Surrogate-model predictions

[estimated r²SCAN+rVV10] Pm-3m YPt3(100) on Pbca zinc monoantimonide (010) (remark: this method failed a lab check: work of separation): W_sep = 2.75 J/m²
[estimated r²SCAN+rVV10] P6/mmm niobium diboride (0001) on C2/c tantalum pentoxide (110) (remark: this method failed a lab check: work of separation): W_sep = 2.31 J/m²